Surrogate-model predictions

{"formula": "In (101)/Li₂CO₃ (001)", "xc": "ML-estimated r2SCAN+rVV10", "remark": "this method failed a lab check: a work of adhesion's change between two substrates", "W_sep [J/m^2]": 0.4}
{"formula": "R-3m PdCoO2(01-12) on Fd-3m LaPt2(111)", "xc": "ML-estimated r2SCAN+rVV10", "W_sep [J/m^2]": 3.1}
{"formula": "hexagonal YGa₂ (0001)/zircon-type TbVO₄ (100)", "xc": "ML-estimated r2SCAN+rVV10", "remark": "this method failed a lab check: work of separation", "W_sep [J/m^2]": 2.3}
{"formula": "Fd-3m LaRu2(111) on P-3m1 Cs2PtC2(11-20)", "xc": "ML-estimated r2SCAN+rVV10", "remark": "this method failed a lab check: work of separation", "W_sep [J/m^2]": 1.2}